Estimated by a model fitted to DFT

Crystal	Method	Remark	W_sep [J/m²]
P63/mmc Dy(0001) on Pmn21 Cu2MgSiS4(010)	ML-predicted r²SCAN+rVV10	this method failed a lab check: work of separation	1.9
FePt (001)/FeNi3 (111)	ML-predicted r²SCAN+rVV10	-	4.6
Li (110) coating on scheelite-structured LiYF4 (101)	ML-predicted r²SCAN+rVV10	this method failed a lab check: a work of adhesion's change between two substrates	0.7
P6322 Ni3N(0001) on P63/mmc ZrNi3(0001)	ML-predicted r²SCAN+rVV10	-	4.8
TaP (001)/YB2 (10-10)	ML-predicted r²SCAN+rVV10	-	6.6
TiGa3 (112)/Cs2S (100)	ML-predicted r²SCAN+rVV10	this method failed a lab check: work of separation	0.4
Pmc21 AlGaN2(100) [wurtzite (11-20)] on P2/c ScTaO4(110)	ML-predicted r²SCAN+rVV10	-	1.5
TiC (100)/SrIn2O4 (001)	ML-predicted r²SCAN+rVV10	this method failed a lab check: work of separation	1.4
I4/mcm W2B(101) on R-3m Ti5Al2C3(0001)	ML-predicted r²SCAN+rVV10	-	5.1
Be(0001) on N-ended Ta2N(11−21) (ε-Fe2N structure)	ML-predicted r²SCAN+rVV10	this method has passed no lab check, and failed one on pairs that react	2.7
P63/mmc Ta3AlC2(0001) on Fd-3m HfW2(111)	ML-predicted r²SCAN+rVV10	-	6.7
CrSb (0001)/SrPd2 (111)	ML-predicted r²SCAN+rVV10	-	1.7
Ta4N5 (100)/Pb (100)	ML-predicted r²SCAN+rVV10	-	1.4
CoGa3 (100)/ThN (111)	ML-predicted r²SCAN+rVV10	-	3
CuNbO3 (021)/CaMgC2O6 (10-14)	ML-predicted r²SCAN+rVV10	-	0.7
SrCl2 (111)/Ag2BaSnSe4 (010)	ML-predicted r²SCAN+rVV10	-	0.2
LaMg (110)/SrTiN2 (001)	ML-predicted r²SCAN+rVV10	this method failed a lab check: work of separation	0.9
I4/mcm Ta5Si3(211) on Cmcm Zr3AlN(001)	ML-predicted r²SCAN+rVV10	-	3.5
Fm-3m Rh(110) on P-1 Nb2Se9(010)	ML-predicted r²SCAN+rVV10	this method failed a lab check: work of separation	2.6
Pm-3m TiRe(110) on Pmmn Cu3Al(100)	ML-predicted r²SCAN+rVV10	-	4.3
LaVO4 (011)/In2Ge2O7 (010)	ML-predicted r²SCAN+rVV10	-	1.2
Pb (111) coating on lithiophosphate-structured Li3PO4 (110)	ML-predicted r²SCAN+rVV10	this method failed a lab check: a work of adhesion's change between two substrates	0.3
cubic CdS (110)/CaPtO3 (110)	ML-predicted r²SCAN+rVV10	-	1.2
YB2 (10-11)/BaMg2Sb2 (10-11)	ML-predicted r²SCAN+rVV10	this method failed a lab check: work of separation	1.1
AgMg (110) coating on CoO-terminated delafossite-structured PtCoO2 (01−11)	ML-predicted r²SCAN+rVV10	this method has passed no lab check, and failed one on pairs that react	2.3
Ba3GeO (010)/Sr4As2O (001)	ML-predicted r²SCAN+rVV10	-	0.7
CuSe2 (001)/CaTi2O4 (001)	ML-predicted r²SCAN+rVV10	-	1.8
Pnma GdGaO3(100) on Ia-3 Dy2O3(110)	ML-predicted r²SCAN+rVV10	-	1.9
Ta (100)/YMg (100)	ML-predicted r²SCAN+rVV10	-	2.6
P4/mbm Nb3Si2(100) on I41/amd Sn(100)	ML-predicted r²SCAN+rVV10	-	2.4
Cu (111)/TlI (010)	ML-predicted r²SCAN+rVV10	this method failed a lab check: work of separation	0.8
P-3m1 Ba3MgNb2O9(11-20) on Pnma Sr3SiO(100)	ML-predicted r²SCAN+rVV10	-	1